CuMgZrTe3 (copper magnesium zirconium telluride) (P-4, #81), (102) facet
functional: ML-DFT (r2SCAN)
surface energy: 0.32 J/m2

cubic Li3Sb(100)/orthorhombic Cu3Ge(100)
functional: ML-r2SCAN+rVV10
remark: this method failed a lab check
work of separation W_sep: 1.29 J/m2

Al0.125Ga0.875P0.6875Sb0.3125/SiGe (34.375% Ge) heterojunction, strained to AlAs0.75P0.25 (001)
functional: ML-HSE06 + SOC
remark: this method failed a lab check
valence-band edge of Al0.125Ga0.875P0.6875Sb0.3125 above that of Si0.65625Ge0.34375: 0.09 eV

amorphous Sb51Hf34Si10W5 oxide
functional: ML-r2SCAN+rVV10
remark: a learned potential made the glass
modulus of elasticity in tension: 88 GPa